{"formula": "non-crystalline Co0.71Hf0.22Mg0.07", "xc": "ML-r²SCAN", "remark": "a learned potential made the glass; the modulus is about 15% above a fully relaxed glass's", "tensile modulus [GPa]": 129}
{"formula": "LaHfAlSiOxNy glass (La:Hf:Al:Si = 64:16:12:8, O:N = 52:48)", "xc": "ML-r²SCAN+rVV10", "remark": "a learned potential made the glass", "tensile modulus [GPa]": 89}
{"formula": "Hf0.27Sb0.2Te0.53 glass", "xc": "ML-r²SCAN+rVV10", "remark": "a learned potential made the glass", "tensile modulus [GPa]": 33.8}
{"formula": "Zn0.79In0.16Al0.05O1.105 glass", "xc": "ML-r²SCAN+rVV10", "remark": "a learned potential made the glass", "tensile modulus [GPa]": 95}
{"formula": "amorphous Zn75Co20Si5 oxynitride with 29% N", "xc": "ML-r²SCAN+rVV10", "remark": "a learned potential made the glass", "tensile modulus [GPa]": 96}
{"formula": "Ge0.47Sb0.06Te0.14Se0.33 glass", "xc": "ML-r²SCAN+rVV10", "remark": "a learned potential made the glass", "tensile modulus [GPa]": 30.9}
{"formula": "amorphous Ta64Hf21Si15 oxide", "xc": "ML-r²SCAN+rVV10", "remark": "a learned potential made the glass", "tensile modulus [GPa]": 93}
{"formula": "amorphous As46Ge17Se37", "xc": "ML-r²SCAN+rVV10", "remark": "a learned potential made the glass", "tensile modulus [GPa]": 21.8}
{"formula": "amorphous Se36Sn32Ga27Ti5 oxide", "xc": "ML-r²SCAN+rVV10", "remark": "a learned potential made the glass", "tensile modulus [GPa]": 73}
{"formula": "non-crystalline Ni0.64W0.13B0.23", "xc": "ML-r²SCAN", "remark": "a learned potential made the glass; the modulus is about 15% above a fully relaxed glass's", "tensile modulus [GPa]": 164}
{"formula": "In0.63Ge0.12Te0.25 glass", "xc": "ML-r²SCAN+rVV10", "remark": "a learned potential made the glass", "tensile modulus [GPa]": 36.8}
{"formula": "Ge0.28Si0.04Te0.55S0.13 glass", "xc": "ML-r²SCAN+rVV10", "remark": "a learned potential made the glass", "tensile modulus [GPa]": 20.7}
{"formula": "amorphous B69Al31 oxynitride with 33% N", "xc": "ML-r²SCAN+rVV10", "remark": "a learned potential made the glass", "tensile modulus [GPa]": 95}
{"formula": "In0.43Ge0.21Zn0.19Al0.17O1.51 glass", "xc": "ML-r²SCAN+rVV10", "remark": "a learned potential made the glass", "tensile modulus [GPa]": 102}
{"formula": "amorphous Ge5Te95", "xc": "ML-r²SCAN+rVV10", "remark": "a learned potential made the glass", "tensile modulus [GPa]": 19.0}
{"formula": "amorphous Al80Nb20 oxide", "xc": "ML-r²SCAN+rVV10", "remark": "a learned potential made the glass", "tensile modulus [GPa]": 145}
{"formula": "SiTiOxNy glass (Si:Ti = 88:12, O:N = 18:82)", "xc": "ML-r²SCAN+rVV10", "remark": "a learned potential made the glass", "tensile modulus [GPa]": 210}
{"formula": "non-crystalline Co0.59Ni0.17P0.24", "xc": "ML-r²SCAN", "remark": "a learned potential made the glass; the modulus is about 15% above a fully relaxed glass's", "tensile modulus [GPa]": 157}
{"formula": "Hf0.65Zr0.26La0.06Si0.03O1.97 glass", "xc": "ML-r²SCAN+rVV10", "remark": "a learned potential made the glass", "tensile modulus [GPa]": 139}
{"formula": "As0.48Te0.14S0.38 glass", "xc": "ML-r²SCAN+rVV10", "remark": "a learned potential made the glass", "tensile modulus [GPa]": 17.2}
{"formula": "amorphous Hf67In24Nb9 oxide", "xc": "ML-r²SCAN+rVV10", "remark": "a learned potential made the glass", "tensile modulus [GPa]": 134}
{"formula": "Al0.48Si0.44B0.08O1.72 glass", "xc": "ML-r²SCAN+rVV10", "remark": "a learned potential made the glass", "tensile modulus [GPa]": 87}
{"formula": "SiBAlOxNy glass (Si:B:Al = 62:28:10, O:N = 28:72)", "xc": "ML-r²SCAN+rVV10", "remark": "a learned potential made the glass", "tensile modulus [GPa]": 185}
{"formula": "amorphous C34Co15Si41H10 at 2.864 g/cm³", "xc": "ML-r²SCAN+rVV10", "remark": "a learned potential made the glass", "tensile modulus [GPa]": 265}